Predictions of a model fitted to DFT for materials that may not exist.

[ML-r2SCAN meta-GGA] beryllium telluride (110)/Sc3RuC4 interface: interface energy E_int = -0.2 J/m^2
[an ML model of a dielectric-dependent hybrid + spin-orbit coupling] La0.5Bi0.5ScO3/silver tantalate heterostructure, pseudomorphic on K0.5Ag0.5NbO3(001) (remark: this method failed a lab check): conduction band offset of AgTaO3 with respect to La0.5Bi0.5ScO3 = -0.8 eV
[ML-r2SCAN meta-GGA] orthorhombic Cu10In7 in Cmcm, no. 63: bulk modulus K = 103 GPa
[ML-RPBE] orthorhombic strontium titanate (SrTiO3) in Pnma, no. 62, (100) surface: RPBE-calculated oxygen adsorption energy ΔE_O* = 2.4 eV
[ML-r2SCAN meta-GGA] hexagonal V3Ga3C5 in P63/mmc, no. 194, (0001) surface: specific surface energy = 0.8 J/m^2
[ML-r2SCAN meta-GGA] KRbHf3Bi2S10 in P-1, Bi and S on each other's sites, charge: 0: ΔE for site exchange of a nearby atom pair = 3.0 eV
[ML-r2SCAN+rVV10] trigonal lanthanum oxide (0001) covered by trinickel phosphide (101) (remark: this method failed a lab check): ideal work of separation (W_sep) = 1.4 J/m^2
[ML-r2SCAN meta-GGA] TaInB5Ru2 in Immm (remark: without LO-TO splitting): maximum zone-center phonon frequency (no LO-TO splitting) = 892 cm^-1
[ML-r2SCAN meta-GGA] monoclinic Ta8W2Ru in C2/m, no. 12, (10-1) surface: *OH adsorption energy ΔE from r2SCAN = -2.1 eV
[ML-r2SCAN meta-GGA] KLaRuH6 in F-43m, (110) surface: ionization energy = 4.0 eV
[ML-r2SCAN with HSE06 band edges] cubic ZnRh2Se4 in Fd-3m, no. 227, substitutional Be on the Se site (Be_Se) (remark: further charges may be stable): (1+/0) charge transition level above the VBM = 0.7 eV
[ML-r2SCAN+rVV10] amorphous (SiO2)0.839(B2O3)0.059(BaO)0.086(Y2O3)0.016 (remark: a learned potential made the glass): density = 2.6 g/cm³